Throughout this document, values are a machine-learned model's estimates of what the named functional would produce, not calculations or measurements. Some random noise has been added.

Q: What is the ML-estimated HSE06 pair binding strength (energy by which the neutral pair lies below its separate neutral constituents) for one Sc atom in place of a host Ge atom paired with the C_i defect at nearest-neighbour distance in SiGe, ordered as zinc blende (the real alloy is random)? A: 2.6 eV.
The binding energy (energy released when two neutral defects form a neutral pair) for the Zn interstitial as a nearest neighbour of B substituting for Si in silicon, according to ML-estimated HSE06, is about 1.60 eV.
If ML-estimated HSE06 is used for the 1NN complex of La at a site normally held by Ge with a single Ba atom replacing Ge in SiGe, ordered as zinc blende (the real alloy is random), the resulting binding energy (neutral pair relative to its separate neutral parts, positive if bound) is 1.5 eV.
According to ML-estimated HSE06, the trapping energy (energy released when the neutral cluster binds one more neutral interstitial) for a single SnV defect in silicon with the O interstitial attached equals about 1.87 eV.
With exchange and correlation described by ML-estimated HSE06, the neutral binding energy (referenced to the two isolated neutral defects, positive if pairing is favoured) for F substituting for Si as a nearest neighbour of one Y atom in place of a host Ge atom in SiGe is 4.25 eV.
